Surrogate-model predictions

According to ML-predicted r2SCAN+rVV10, Fm-3m Rh2P(110) on Pm-3m VIr3(110) has a work of separation (WoS) of 4.63 J/m².
At the ML-predicted r2SCAN+rVV10 level, the NiSb2(010)/CuAlS2(101) interface (remark: this method failed a lab check: work of separation) shows a work of separation (WoS) of 0.67 J/m².
According to ML-predicted r2SCAN+rVV10, Fm-3m TiN(100) on Fd-3m ZrW2(100) has a work of separation (WoS) of 2.68 J/m².
According to ML-predicted r2SCAN+rVV10, Im-3m Fe(100) on Im-3m Cr(100) has a work of separation (WoS) of 5.81 J/m².
At the ML-predicted r2SCAN+rVV10 level, the RbCl(110)/SiC(110) (F-43m) interface shows a work of separation (WoS) of 0.63 J/m².
According to ML-predicted r2SCAN+rVV10, the ZrN(100)/CuAu(101) interface has a work of separation (WoS) of 2.12 J/m².
At the ML-predicted r2SCAN+rVV10 level, the Ti2O(01-11)/CdF2(110) interface (remark: this method failed a lab check: work of separation) shows a work of separation (WoS) of 2.3 J/m².
At the ML-predicted r2SCAN+rVV10 level, the PaN(100)/ZrSiS(001) interface shows a work of separation (WoS) of 2.26 J/m².
At the ML-predicted r2SCAN+rVV10 level, the Mo3Ga(100)/Mn5Ge3(10-10) interface shows a work of separation (WoS) of 3.56 J/m².
According to ML-predicted r2SCAN+rVV10, the Sr3P2O8(0001)/Mg4Ta2O9(0001) interface has a work of separation (WoS) of 2.03 J/m².
According to ML-predicted r2SCAN+rVV10, P63/mmc Dy(10-11) on P63/mmc BaNiO3(10-10) (remark: this method failed a lab check: work of separation) has a work of separation (WoS) of 3.97 J/m².
According to ML-predicted r2SCAN+rVV10, the Mo3Ga(110)/Ca(110) interface has a work of separation (WoS) of 2.43 J/m².
According to ML-predicted r2SCAN+rVV10, the TaSb2(10-1)/cubic HfO2(111) interface (remark: this method failed a lab check: work of separation) has a work of separation (WoS) of 0.34 J/m².
According to ML-predicted r2SCAN+rVV10, P-31m Ta2N(10-10) on Pm-3n Nb3Pt(110) has a work of separation (WoS) of 4.5 J/m².
According to ML-predicted r2SCAN+rVV10, the Ti3SiC2(0001)/RuTe2(111) interface (remark: this method failed a lab check: work of separation) has a work of separation (WoS) of 3.38 J/m².
According to ML-predicted r2SCAN+rVV10, the Ag(111)/ThNi2(10-10) interface has a work of separation (WoS) of 2.48 J/m².